the CdₓMg₁₋ₓS (x = 0.3125)–In₀.₃₁₂₅Al₀.₆₈₇₅As₀.₂₅P₀.₇₅ heterointerface on GaSb(001) was studied in ML-HSE06+SOC (remark: this method failed a lab check), where its conduction-band edge of In₀.₃₁₂₅Al₀.₆₈₇₅As₀.₂₅P₀.₇₅ above that of Cd₀.₃₁₂₅Mg₀.₆₈₇₅S equals -0.15 eV. the InₓAl₁₋ₓAs (x = 0.875)–In₀.₆₈₇₅Ga₀.₃₁₂₅As₀.₅P₀.₅ heterointerface on InAs(001) was studied in ML-HSE06+SOC (remark: this method failed a lab check), where its conduction-band edge of In₀.₆₈₇₅Ga₀.₃₁₂₅As₀.₅P₀.₅ above that of In₀.₈₇₅Al₀.₁₂₅As equals 0.09 eV. Within ML-HSE06+SOC, the Al₀.₆₂₅Ga₀.₃₇₅As₀.₅Sb₀.₅–AlAs₁₋ₓSbₓ (x = 0.5) heterointerface on In₀.₁₂₅Al₀.₈₇₅Sb(001) (remark: this method failed a lab check) is found to have a conduction-band edge of AlAs₀.₅Sb₀.₅ above that of Al₀.₆₂₅Ga₀.₃₇₅As₀.₅Sb₀.₅ of 0.02 eV. the InₓGa₁₋ₓAs (x = 0.5625)–In₀.₂₅Al₀.₇₅As₀.₆₂₅Sb₀.₃₇₅ heterointerface on InP(001) was studied in ML-HSE06+SOC (remark: this method failed a lab check), where its conduction-band edge of In₀.₂₅Al₀.₇₅As₀.₆₂₅Sb₀.₃₇₅ above that of In₀.₅₆₂₅Ga₀.₄₃₇₅As equals 1.00 eV.